C12H8MnN8 (P21, no. 4) | ML-r2SCAN+rVV10 shifted to the HSE06 gap | predicted absorption onset energy minus bandgap: 0.040 eV
Bi2CdMnO6 (C2/c, no. 15) | ML-r2SCAN+U shifted to the HSE06 gap | predicted absorption onset energy minus bandgap: 0.247 eV
NaSr3Nd3Si6O20 (Ama2) | ML-r2SCAN shifted to the HSE06 gap (remark: 4f levels left out) | predicted absorption onset energy minus bandgap: 0.476 eV
GdF3 (P-3c1, no. 165) | ML-r2SCAN shifted to the HSE06 gap | predicted absorption onset energy minus bandgap: 0.095 eV
LiScO2 (R-3m, no. 166) | ML-r2SCAN+U shifted to the HSE06 gap | predicted absorption onset energy minus bandgap: 0.684 eV
AgBi3O6 (P21/c, no. 14) | ML-r2SCAN shifted to the HSE06 gap | predicted absorption onset energy minus bandgap: 0.102 eV
NaMnAs2O7 (P1) | ML-r2SCAN+U shifted to the HSE06 gap | predicted absorption onset energy minus bandgap: 0.189 eV
Ti4Tl2AgSn5Cl24 (Cm, no. 8) | ML-r2SCAN+U+rVV10 shifted to the HSE06 gap | predicted absorption onset energy minus bandgap: 0.130 eV
La6Ag2SnGeTe7S7 (P-1) | ML-r2SCAN+rVV10 shifted to the HSE06 gap | predicted absorption onset energy minus bandgap: 0.376 eV
RbYThS4 (P21/m) | ML-r2SCAN+rVV10 shifted to the HSE06 gap | predicted absorption onset energy minus bandgap: 0.597 eV
Cd(IO3)2 (P21, no. 4) | ML-r2SCAN shifted to the HSE06 gap | predicted absorption onset energy minus bandgap: 0.098 eV
C6H9ClN2O6S (P21, no. 4) | ML-r2SCAN+rVV10 shifted to the HSE06 gap | predicted absorption onset energy minus bandgap: 0.049 eV
Tl2CdI2F2 (I4/mmm) | ML-r2SCAN+rVV10 shifted to the HSE06 gap | predicted absorption onset energy minus bandgap: 0.475 eV
FeBi2O4Br (Pnma, no. 62) | ML-r2SCAN shifted to the HSE06 gap | predicted absorption onset energy minus bandgap: 0.177 eV
C7H4CdF4O3 (P21/c, no. 14) | ML-r2SCAN+rVV10 shifted to the HSE06 gap | predicted absorption onset energy minus bandgap: 0.077 eV
Rb3MgCl5 (I4/mcm, no. 140) | ML-r2SCAN+U+rVV10 shifted to the HSE06 gap | predicted absorption onset energy minus bandgap: 0.150 eV